Estimates for ideal, clean interfaces

[estimated r2SCAN+rVV10] B2 TiTc(111) on cubic niobium-tin(100): interfacial work of separation = 5.02 J m⁻²
[estimated r2SCAN+rVV10] cubic dysprosium dihydride (110) on C15 YNi₂(111): interfacial work of separation = 2.17 J m⁻²